Machine-learning estimates for materials that may not exist (not calculations).

ML-r2SCAN+rVV10 and r2SCAN run on CsLi2Tl3Pb2Cl12 (Cc, #9) finished: largest longitudinal piezoelectric stress constant = 0.5 C/m²
ML-DFT-r2SCAN run on Mg3Nb7Si4C2 (P2/c, #13) finished: magnetic moment = 0.00 μ_B/atom
ML-DFT-r2SCAN run on Ba3Mg9Rh2 (Immm) finished: CIE L* = 79
ML-r2SCAN shifted to the HSE06 gap run on ScCrS3 (R-3, #148) finished: long-wavelength refractive-index anisotropy = 0.04
ML-r2SCAN with HSE06 band edges run on AgBSe2 (Pna21), Bi on Se's site, in the growth that favours it most (remark: further charges may be stable) finished: defect formation energy ΔH_D,q (q = 0, E_F = E_V) = 2.4 eV
ML-DFT-r2SCAN run on LaScCF2 (P3m1, #156) finished: m_h* (ab plane) = 2.4 mₑ
ML-DFT-r2SCAN run on Zn2(TiO3)F2 (Pnma), at 300 K finished: median mean free path Λ of thermal energy carriers = 17 nm
ML-DFT-r2SCAN run on AgScHfS4 (Imma, #74) finished: ionic part of the relative permittivity = 12
ML-DFT-r2SCAN run on Sr2(CN2)Cl2 (C2/m, #12) finished: specific heat c_v at 298 K = 0.50 J/(g K)
ML-DFT-r2SCAN run on Cs2BaPuO6 (Fm-3m), at 300 K finished: phonon thermal diffusivity = 1.3 mm²/s
ML-DFT-r2SCAN run on ordered LaRu2Sn0.5Ge1.5 (P-4m2, #115) finished: worst-axis resistivity scaling figure of merit ρ_0 × λ = 32 ×10⁻¹⁶ Ω m²
ML-DFT-r2SCAN run on Se2Pt2Ge3 (Cmcm, #63) finished: cohesive energy E_c including the spin-orbit interaction = 4.1 eV per atom
ML-r2SCAN+U and HSE06 run on SnV3O8 (Cc) finished: sub-bandgap reflectance = 0.17
ML-DFT-r2SCAN run on Y6As2NS3 (C2/m, #12) finished: ρλ = 24 ×10⁻¹⁶ Ω m²
ML-DFT-r2SCAN run on Sc4CoFe3 (Pmmm, #47) finished: atomisation energy per atom = 4.4 eV per atom
ML-DFT-r2SCAN run on W2InN (Cmcm, #63) finished: volumetric mass density = 14 g cm⁻³